Estimates, from a fitted model

# ML-estimated atomic volume [Å³ per atom]; ML-estimated Debye temperature [kelvins]; ML-estimated incompressibility [gigapascals]
MoC2I2N2: 24.2 160 15
V12H3Ru4NO12 (Cm): 10.03 520 190
Sr2P2PbO8: 13.37 370 80
YSbIr: 21.0 260 130
B7CaCsO12: 12.46 440 44
Hg16H14Ba3O12: 16.53 140 24
K2CdGeTe4 (I-42m): 32.9 150 18
BiAsC5S2Br2H10: 14.55 190 12
C4F10K3O9S3: 15.15 200 11
Ba2La2ZnPtO8: 14.91 340 120
BiH12C6Se2Cl3: 13.56 190 12
CuPdF6: 11.93 290 37
Na2Ru17: 14.12 440 250
PdHg2I2H8Br2O10: 13.76 180 25
Na2YH8Br5O4: 16.64 210 20
Be2IO: 16.99 300 48
Cu6BiS6: 17.84 250 69
Na2BaP2O7: 13.69 390 49
La4BaSi5O17: 13.81 440 100
Ca2YbReO6 (P21/c): 12.51 440 150
C14H16Cl2SnS2: 12.01 220 9
Cs5Mo8PNa6O0.01S31.99: 27.0 180 16
H7CSeN3S4: 13.60 230 11
Y2SiGeO7: 12.38 540 150